formula, symmetry, method, "v_F,rms [×10⁵ m/s]"
orthorhombic C7Mn7Sc4V3, Immm, ML-DFT-r2SCAN, 1.83
CoAu7Bi6Sb10, P63/mmc, ML-DFT-r2SCAN, 5.96
tetragonal Hg5Pt3Rh, I4mm, ML-DFT-r2SCAN, 6.14
orthorhombic AgGa2, Cmcm, ML-DFT-r2SCAN, 11.5